Neural-network predictions for real and hypothetical materials (not simulated directly)

With ML-HSE06, we obtain for AgCr2F7 [No. 62] an estimated band gap E_g of 4.23 eV.
With ML-HSE06, we obtain for Na2CuMnF8 [C2/m] an estimated band gap E_g of 3.87 eV.